# Learned estimates of DFT results for real and hypothetical materials (not calculations)

[ML-r2SCAN+rVV10 shifted to the HSE06 gap] monoclinic Cs16H10Br3Cl3 in P2_1/c: predicted onset–gap separation (E_onset − E_gap) = 0.127 eV
[ML-r2SCAN+rVV10 shifted to the HSE06 gap] rhombohedral In4SnSe2S6 in R3m: predicted onset–gap separation (E_onset − E_gap) = 0.472 eV
[ML-r2SCAN+U shifted to the HSE06 gap] monoclinic lithium tetrachlorocuprate (Li2CuCl4) in C2/c: predicted onset–gap separation (E_onset − E_gap) = 0.064 eV
[ML-r2SCAN+U shifted to the HSE06 gap] triclinic BaPuPbF7 in P-1: predicted onset–gap separation (E_onset − E_gap) = 1.116 eV
[ML-r2SCAN+rVV10 shifted to the HSE06 gap] FrC4O3SF9 in P21: predicted onset–gap separation (E_onset − E_gap) = 0.238 eV
[ML-r2SCAN+rVV10 shifted to the HSE06 gap] orthorhombic Zn2(TeO3)Br2 in Pccn: predicted onset–gap separation (E_onset − E_gap) = 0.051 eV
[ML-r2SCAN+rVV10 shifted to the HSE06 gap] monoclinic Na4LiZn3Cd2I13 in Pm: predicted onset–gap separation (E_onset − E_gap) = 0.193 eV
[ML-r2SCAN+U+rVV10 shifted to the HSE06 gap] InSeCl7 in P1: predicted onset–gap separation (E_onset − E_gap) = 0.060 eV
[ML-r2SCAN shifted to the HSE06 gap + SOC] Cs2YScTe4 in P2/m: predicted onset–gap separation (E_onset − E_gap) = 0.598 eV
[ML-r2SCAN shifted to the HSE06 gap] Ag2ScGaS4 in I-4: predicted onset–gap separation (E_onset − E_gap) = 0.215 eV
[ML-r2SCAN shifted to the HSE06 gap] monoclinic BiMoO4F in P2_1/c: predicted onset–gap separation (E_onset − E_gap) = 0.165 eV
[ML-r2SCAN shifted to the HSE06 gap] triclinic Pu2Sc2Tl3Ag3O14 in P-1: predicted onset–gap separation (E_onset − E_gap) = 0.098 eV
[ML-r2SCAN+U shifted to the HSE06 gap] monoclinic BaB7Mn3Ti5O24 in Cm: predicted onset–gap separation (E_onset − E_gap) = 0.083 eV
[ML-r2SCAN+rVV10 shifted to the HSE06 gap] triclinic C9H14N4MgO4 in P-1: predicted onset–gap separation (E_onset − E_gap) = 0.066 eV
[ML-r2SCAN+U shifted to the HSE06 gap] monoclinic LaOs(PO4)2 in C2: predicted onset–gap separation (E_onset − E_gap) = 0.097 eV
[ML-r2SCAN shifted to the HSE06 gap] orthorhombic CsKRb3TlO4 in Pnnm: predicted onset–gap separation (E_onset − E_gap) = 0.162 eV